{"compound": "Cu3In4Mg3YB", "space_group": "Fmm2", "method": "ML-r²SCAN", "resistivity at 300 K [μΩ cm]": 17}
{"compound": "Y4Pa3Al4In3Ga2Pt6", "space_group": "P-1", "method": "ML-r²SCAN", "resistivity at 300 K [μΩ cm]": 81}
{"compound": "Co5SiTeS", "space_group": "P4/mmm", "method": "ML-r²SCAN", "resistivity at 300 K [μΩ cm]": 37}
{"compound": "La3HgN", "space_group": "Pm-3m", "method": "ML-r²SCAN", "resistivity at 300 K [μΩ cm]": 74}
{"compound": "RhCaAs", "space_group": "I4/mmm", "method": "ML-r²SCAN", "resistivity at 300 K [μΩ cm]": 45}
{"compound": "neptunium dodecaboride", "space_group": "Fm-3m", "method": "ML-r²SCAN", "resistivity at 300 K [μΩ cm]": 17}
{"compound": "Pt6Fe2Gd5", "space_group": "R-3m", "method": "ML-GGA-PBEsol", "resistivity at 300 K [μΩ cm]": 58}
{"compound": "Ga4Rh4La3", "space_group": "I-43m", "method": "ML-r²SCAN", "resistivity at 300 K [μΩ cm]": 118}